1. La2Sb contact to GaAs (001): ML-r²SCAN interface energy per unit area -1.44 J/m^2
2. Ta3Sn contact to In2AsP (110): ML-r²SCAN interface energy per unit area 0.56 J/m^2
3. TiCo2Ga on 4H-SiC(0001): ML-r²SCAN interface energy per unit area 2.16 J/m^2
4. NbIr3 on O-terminated diamond(111): ML-r²SCAN interface energy per unit area -1.84 J/m^2
5. Co2Si contact to O-terminated diamond (001): ML-r²SCAN interface energy per unit area -0.94 J/m^2
6. Ta contact to InGaP2 (110): ML-r²SCAN interface energy per unit area -0.35 J/m^2
7. Ni2Si contact to GaN (10-10): ML-r²SCAN interface energy per unit area 1.81 J/m^2
8. VGe2 contact to 4H-SiC (0001): ML-r²SCAN interface energy per unit area 2.02 J/m^2
9. ScRh3 contact to 3C-SiC (110): ML-r²SCAN interface energy per unit area 1.28 J/m^2
10. Au3In contact to Ga2AsP (110): ML-r²SCAN interface energy per unit area 0.54 J/m^2
11. ErSb contact to InAlP2 (001): ML-r²SCAN interface energy per unit area 0.06 J/m^2
12. Cr3Ge contact to AlAs (110): ML-r²SCAN interface energy per unit area 1.89 J/m^2
13. Cu3Se2 contact to GaN (0001): ML-r²SCAN interface energy per unit area 1.38 J/m^2
14. TaRu contact to 6H-SiC (0001): ML-r²SCAN interface energy per unit area 1.20 J/m^2
15. RhSb contact to ZnTe (001): ML-r²SCAN interface energy per unit area 0.91 J/m^2
16. ScRh contact to O-terminated diamond (111): ML-r²SCAN interface energy per unit area -6.11 J/m^2